Machine-learning estimates, not calculations

Compound; Space group; Case; Method; Pair binding energy (Y_Ca¹⁺ + Cu_i¹⁻ → (Y_Ca-Cu_i)⁰, positive means attraction) [eV]
cubic calcium fluoride CaF2; Fm-3m; complex of an Y substitutional on Ca and the Cu interstitial; ML-estimated hybrid DFT (HSE06); 1.14